Estimates, from a fitted model

Table. ML-estimated volume per atom [Å³].
HO<sub>5</sub>UY, 13.14
UPd2Sn3, 21.6
Cs<sub>2</sub>UIn<sub>3</sub>Se<sub>6</sub>, 32.9
K4U5O17, 16.27
SrEu<sub>2</sub>ThP<sub>4</sub>Se<sub>14</sub>, 27.2
ThCo<sub>11</sub>H<sub>2</sub>Br<sub>11</sub>, 20.8
In<sub>2</sub>STh<sub>2</sub> (P-3m1, no. 164), 26.4
Ba<sub>3</sub>Zr<sub>4</sub>U<sub>2</sub>O<sub>20</sub>, 15.08
Si<sub>2</sub>NpAgH<sub>3</sub>N<sub>3</sub>O<sub>4</sub>, 11.92
Li<sub>2</sub>U<sub>3</sub>Cl<sub>2</sub>O<sub>15</sub>, 15.12
GdPaAsO (P4/nmm), 19.68
Th<sub>2</sub>Se<sub>2</sub>WO<sub>5</sub>, 17.51
Th10CoAl3 (P63/mmc), 28.4
U<sub>3</sub>Al<sub>4</sub>Cu<sub>3</sub>, 18.45
UTlB<sub>5</sub>O<sub>11</sub>I, 14.83
Th<sub>3</sub>N<sub>5</sub>, 15.79